Machine-learning estimates, not calculations

rhombohedral Ni3S2 (10-11) on top of hexagonal WSe2 (0001); ML-r²SCAN+rVV10 (remark: this method failed a lab check: work of separation); work of separation: 0.45 J/m²
R-3m Ca2Pt3O8(0001) on 6H SiC(0001)A; ML-r²SCAN+rVV10; work of separation: 3.45 J/m²
fluorite-type NiSi2 (111) on top of trigonal HfTe2 (0001); ML-r²SCAN+rVV10; work of separation: 0.53 J/m²
bcc Li (110) on top of hexagonal TaS2 (0001); ML-r²SCAN+rVV10; work of separation: 2.56 J/m²
orthorhombic Ni3B (010) on top of hexagonal MoS2 (0001); ML-r²SCAN+rVV10 (remark: this method failed a lab check: work of separation); work of separation: 1.76 J/m²
cubic Mo3Si (100) on top of cubic HfN (100); ML-r²SCAN+rVV10; work of separation: 2.99 J/m²
bcc Cr (110) on top of AlB2-type YSi2 (11-20); ML-r²SCAN+rVV10; work of separation: 2.9 J/m²
R-3m SnSb2Te4(0001) on F-43m AlP(111)B; ML-r²SCAN+rVV10; work of separation: 0.52 J/m²
orthorhombic Co2Si (100) on top of cubic RbCl (110); ML-r²SCAN+rVV10 (remark: this method failed a lab check: work of separation); work of separation: 0.61 J/m²
cubic LaH2 (110) on top of cubic ScPt (110); ML-r²SCAN+rVV10; work of separation: 1.39 J/m²
monoclinic Cu2GeSe3 (010) on top of orthorhombic InI (111); ML-r²SCAN+rVV10; work of separation: 0.45 J/m²
Pbca ZnSb(100) on F-43m BeTe(100); ML-r²SCAN+rVV10; work of separation: 0.79 J/m²
cubic TbHg (100) on top of fcc Rh (100); ML-r²SCAN+rVV10; work of separation: 4.51 J/m²
hexagonal Hf (10-10) on top of hexagonal WN (0001); ML-r²SCAN+rVV10; work of separation: 5.97 J/m²
hexagonal LiPd (10-11) on top of rhombohedral Ni3C (10-14); ML-r²SCAN+rVV10; work of separation: 3.14 J/m²
hexagonal MoC (10-10) on top of orthorhombic PdS2 (001); ML-r²SCAN+rVV10 (remark: this method failed a lab check: work of separation); work of separation: 1.22 J/m²